These calculated values have been blurred a little, so none is exact

| compound | symmetry | system | functional | remark | result |
|---|---|---|---|---|---|
| wurtzite AlN | - | nearest-neighbour pair of the N interstitial and the O_N substitutional defect | approximate HSE06 | O_N–N_i(-2) has rearranged away from the named sites | position of the 0/-2 level above the VBM 3.22 eV |
| monoclinic HfO2 | P21/c | vacancy of O next to a vacancy of O | approximate HSE06 | - | (+4/+3) level measured from the valence band maximum 3.37 eV |
| HfSiO4 | I41/amd | Cl atom at an interstitial site with charge -1, zircon-type | approximate r2SCAN | In r2SCAN a form with the displaced host atom further from the guest, or the host further rearranged, lies up to 0.6 eV below the lowest compact form | migration barrier (along [0 0 1]) 0.22 eV |
| bixbyite In2O3 | Ia-3 | F substituting for O as a nearest neighbour of C occupying one O site | approximate HSE06 | - | E_B (neutral) 0.18 eV |
| monoclinic ZrO2 | - | Nb_Zr-H_i complex | approximate HSE06 | - | binding energy of the -2 complex -0.53 eV |
| WSe2 | - | 0 state of the As interstitial, bulk 2H, unpaired electrons: 1 | approximate r2SCAN | - | migration barrier (within the (0 0 1) plane) 0.84 eV |
| cubic Sc2O3 | Ia-3 | Si on Sc's site next to a vacancy of Sc | approximate HSE06 | the host may rearrange around Si_Sc–v_Sc(+2); the host may rearrange around Si_Sc–v_Sc(+1) | transition level above valence band (+2/+1) 0.86 eV |
| SiGe, ordered as zinc blende (the real alloy is random) | - | first-neighbour pair formed by a vacant Ge site and C on the Si sublattice | approximate HSE06 | C_Si–v_Ge(-1) can rearrange into a lower defect; C_Si(0) can rearrange into a lower defect; v_Ge(-1) can rearrange into a lower defect | binding energy evaluated at mid-gap 0.2 eV |
| α-quartz SiO2 | P3221 | complex of an Al_Si substitution and Zr in place of one Si atom | approximate HSE06 | - | binding energy evaluated at mid-gap -0.2 eV |
| SnO | - | +2 state of S_O–V_O pair, tetragonal | approximate r2SCAN | - | activation energy for migration (within the (0 0 1) plane) 0.37 eV |
| Si2N2O | - | In_i(+1), orthorhombic | approximate r2SCAN | - | hopping barrier for long-range diffusion (along [0 0 1]) 1.2 eV |
| BN | F-43m | nitrogen vacancy beside sulfur at a nitrogen site | approximate HSE06 | S_N–v_N can rearrange into a lower defect; v_N can rearrange into a lower defect | defect-pair binding energy for S_N(+1) + v_N(0) → S_N–v_N(+1) 0.96 eV |
| corundum (Al2O3) | - | C atom occupying an Al site next to an O interstitial | approximate HSE06 | some electrons of C_Al–O_i(-5) may be the host's own; C_Al–O_i(-5) may not be converged; C_Al–O_i(-7) is lower with its parts further apart; the host may rearrange around C_Al–O_i(-7); some electrons of C_Al–O_i(-7) may be the host's own; C_Al–O_i(-7) may not be converged | transition level above valence band (-5/-7) 7.82 eV |
| bixbyite Y2O3 | - | complex of a vacancy left by a missing O atom and one Al atom in place of a host Y atom at nearest-neighbour separation | approximate HSE06 | - | binding energy when E_F lies at the conduction band's bottom 0.78 eV |
| wurtzite GaN | - | C_N-F_N complex | approximate HSE06 | - | complex binding energy, C_N(-1) + F_N(0) → C_N–F_N(-1) 0.21 eV |
| wurtzite ZnO | P63mc | nearest-neighbor pair of a tin atom occupying a zinc site and aluminum replacing a zinc atom | approximate HSE06 | - | binding energy (positive if they attract) (Al_Zn(+1) + Sn_Zn(+2) → Al_Zn–Sn_Zn(+3)) -1.69 eV |